Surrogate-model predictions

{"formula": "Pt(001) on VN(110) (rock salt structure)", "xc": "surrogate r2SCAN+rVV10", "remark": "this method has passed no lab check, and failed one on pairs that react", "W_sep [J/m2]": 3.53}
{"formula": "FeNi₃(111) (Pm3̄m)/carbon(100) (Fd3̄m)", "xc": "surrogate r2SCAN+rVV10", "remark": "this method failed a lab check: work of separation", "W_sep [J/m2]": 4.1}
{"formula": "iridium monosilicide (101) (Pnma)/TiRe(110) (Pm3̄m)", "xc": "surrogate r2SCAN+rVV10", "W_sep [J/m2]": 5.02}
{"formula": "KTbS₂(101̄4) (R3̄m)/boron subarsenide (101̄1) (R3̄m)", "xc": "surrogate r2SCAN+rVV10", "W_sep [J/m2]": 0.98}
{"formula": "titanium aluminide (101) (P4/mmm)/lithium hydride (100) (Fm3̄m)", "xc": "surrogate r2SCAN+rVV10", "remark": "this method failed a lab check: work of separation", "W_sep [J/m2]": 1.03}
{"formula": "Pnma TiSi(001) on Pm-3m ZrRu(110)", "xc": "surrogate r2SCAN+rVV10", "W_sep [J/m2]": 3.44}
{"formula": "niobium nitride (101̄0) (P6̄m2)/praseodymium(III) oxide (100) (Ia3̄)", "xc": "surrogate r2SCAN+rVV10", "remark": "this method failed a lab check: work of separation", "W_sep [J/m2]": 1.27}
{"formula": "zinc telluride (100) (F4̄3m)/Cu₂CdSnTe₄(001) (I4̄2m)", "xc": "surrogate r2SCAN+rVV10", "W_sep [J/m2]": 0.75}
{"formula": "AlO₂H(100) (Pnma)/gallium fluoride (112̄0) (R3̄c)", "xc": "surrogate r2SCAN+rVV10", "W_sep [J/m2]": 1.72}
{"formula": "Zn(0001) on HfO2(001) (tetragonal zirconia structure)", "xc": "surrogate r2SCAN+rVV10", "remark": "this method failed a lab check: a work of adhesion's change between two substrates", "W_sep [J/m2]": 0.45}
{"formula": "ruthenium dioxide (101) (P4₂/mnm)/protactinium nitride (100) (Fm3̄m)", "xc": "surrogate r2SCAN+rVV10", "W_sep [J/m2]": 4.57}
{"formula": "titanium monosilicide (210) (Pnma)/dicalcium silicide (001) (Pnma)", "xc": "surrogate r2SCAN+rVV10", "remark": "this method failed a lab check: work of separation", "W_sep [J/m2]": 1.45}
{"formula": "PrMg₂(111) (Fd3̄m)/niobium nitride (100) (Fm3̄m)", "xc": "surrogate r2SCAN+rVV10", "W_sep [J/m2]": 2.13}
{"formula": "hafnium carbide (100) (Fm3̄m)/LuRh₂(100) (Fd3̄m)", "xc": "surrogate r2SCAN+rVV10", "W_sep [J/m2]": 3.09}
{"formula": "molybdenum diboride (101̄4) (R3̄m)/tungsten(100) (Im3̄m)", "xc": "surrogate r2SCAN+rVV10", "W_sep [J/m2]": 4.71}
{"formula": "Fm-3m SnTe(100) on Fm-3m KI(100)", "xc": "surrogate r2SCAN+rVV10", "W_sep [J/m2]": 0.21}